- LaZn₄/F-terminated diamond (100): ML-r2SCAN meta-GGA interface energy -2.86 J/m²
- tetragonal Sr₄P₂O (001) on rhombohedral Al₂O₃ (0001): ML-r²SCAN+rVV10 with HSE06 band edges valence offset (film less substrate) 3.81 eV
- a-Se₄₄Al₃₀Ge₂₀As₆: ML-r2SCAN meta-GGA (remark: a learned potential made the glass) static dielectric constant 13.0
- Zr–a-Al₂O₃ interface, with 7 O/nm² at the interface: ML-r2SCAN meta-GGA (remark: a learned potential made the glass; this method failed a lab check) effective work function 3.55 eV